Properties predicted by machine learning for materials that may not exist:

amorphous B72Ge16Al12 oxide
functional: ML-r2SCAN meta-GGA
remark: a learned potential made the glass
low-frequency dielectric constant: 4.13

cubic Pt in Fd-3m, dilute Mn impurity
functional: ML-r2SCAN meta-GGA
solution energy relative to the elemental solute: -2.14 eV

tetragonal CeScSi in I4/mmm
functional: ML-r2SCAN meta-GGA
formation energy per atom: -0.63 eV/atom

triclinic MnNb3(PO4)6 in P1
functional: ML-HSE06 hybrid DFT
ε_∞: 3.09

ZnO(0001) contacted by VPt3
functional: ML-r2SCAN with HSE06 band edges
remark: this method failed a lab check
Schottky barrier to the conduction band: -0.60 eV

orthorhombic Sc5TiRu6 in Cmmm
functional: ML-r2SCAN meta-GGA
formation energy per atom: -0.61 eV/atom

cubic Sm3Au3Bi4 in I-43d, Bi-site C (C(Bi))
functional: ML-r2SCAN+rVV10 with HSE06 band edges
remark: further charges may be stable; 4f levels left out
acceptor level (0/-) above E_v: 0.20 eV

monoclinic ordered Mg0.5Hg0.5Te0.75S0.25 in C2
functional: ML-r2SCAN+rVV10
shear modulus: 14.0 GPa

monoclinic C13H16FNO in P21, native F interstitial (F(i)), in the growth that favours it most
functional: ML-r2SCAN with HSE06 band edges
remark: further charges may be stable
energy of defect formation with the Fermi level at the gap centre: 1.61 eV

a-In–As–Se (8 at.% In, 28 at.% As and 64 at.% Se)
functional: ML-r2SCAN+rVV10
remark: a learned potential made the glass
ρ: 4.63 g/cm³

orthorhombic InGa2Se4 in Imm2, (010) surface
functional: ML-r2SCAN+rVV10
IP: 5.86 eV

rhombohedral Hf6V3SnTe18Se2 in R-3m, (20-25) surface
functional: ML-r2SCAN+rVV10
specific surface energy: 0.30 J m⁻²

hexagonal WC(10-10)/CsCl-type SmRh(100), fit 4
functional: ML-r2SCAN+rVV10
remark: this method failed a lab check
W_sep: 4.41 J m⁻²

hexagonal Hf in P63/mmc, dilute Sn impurity
functional: ML-r2SCAN meta-GGA
solution energy relative to the elemental solute: -0.83 eV

Nb2SbO6 in C2/c
functional: ML-r2SCAN meta-GGA
formation energy per atom: -2.43 eV/atom

orthorhombic Gd9Zr2GeN3O15 in Cmc21, (110) surface
functional: ML-r2SCAN meta-GGA
IP: 4.22 eV